# Learned estimates of DFT results for materials that may not exist

ML-DFT-r2SCAN gives Ba6Al2V2Zn2Cr (Pm) a reflectivity for light of wavelength 633 nm of 49.7 %. ML-DFT-r2SCAN predicts that CaAgSn (Pnma) has a reflectivity for light of wavelength 633 nm of 47.4 %. ML-DFT-r2SCAN predicts that BaBe4 (I4/mmm) has a reflectivity for light of wavelength 633 nm of 52.1 %. ML-r2SCAN+rVV10 gives LaAg2Bi2 (P21/m) a reflectivity for light of wavelength 633 nm of 53.3 %.